{"formula": "ZnBi2O4", "sg": "P21/m", "xc": "ML-r2SCANh", "static dielectric constant": 24.4}
{"formula": "GdMoN3", "sg": "Pna21", "xc": "ML-r2SCAN, with HSE06's ε∞", "static dielectric constant": 50.2}